* Gd4GeMn2O12Pt2 (P1): ML-DFT-r2SCAN transverse contraction ratio 0.341
* LaPd4Zn6 (P-6m2): ML-DFT-r2SCAN lowest plasmon frequency 11.4 eV
* H8N2SSi11 (P21): ML-r²SCAN+rVV10 shifted to the HSE06 gap optical birefringence (λ → ∞) 0.174
* La2Bi3Ni2Ga (Cm): ML-DFT-r2SCAN transverse contraction ratio 0.299
* CuPd2Sn (P4/mmm): ML-DFT-r2SCAN square root of the mean-square Fermi velocity 7.43 ×10⁵ m/s
* CoGe2O7Ra2 (Pm): ML-r²SCAN+U and HSE06 electronic polarizability 20.4 Å³ per formula unit
* As2Ba2Ca (P21/c): ML-r²SCAN+rVV10 shifted to the HSE06 gap direct absorption edge (α = 10 μm⁻¹) 2.40 eV
* CuGeIr5Pd8Au (P4/mmm): ML-DFT-r2SCAN smallest principal Drude plasma energy ħω_p 3.53 eV
* MoNi14Al (P4/mmm): ML-DFT-r2SCAN absorption cross section per unit volume of a small sphere in water from 400 to 700 nm 12.2 μm²/μm³
* Al3CsO5 (Pna21): ML-r²SCAN shifted to the HSE06 gap direct absorption edge (α = 10 μm⁻¹) 7.74 eV
* GaN/In0.0625Al0.625Ga0.3125N on GaN(0001): ML-HSE06 with spin–orbit coupling predicted energy gap of In0.0625Al0.625Ga0.3125N 4.16 eV
* CsMgCl3 (Pnma): ML-DFT-r2SCAN predicted smallest direct gap 5.78 eV
* Au3IrPd2 (P4/mmm): ML-DFT-r2SCAN interconnect figure of merit ρλ 10.3 ×10⁻¹⁶ Ω m²
* SrTaV2NO11 (Cc): ML-DFT-HSE06 reflectivity below the band gap 0.090
* CsLuS2 (P63/mmc): ML-r²SCAN+rVV10 and r²SCAN electron polaron binding energy 60 meV
* Br12Cs10I4Mg3 (P42/nmc): ML-r²SCAN+rVV10 energy offset between the first and second valence bands 0.001 eV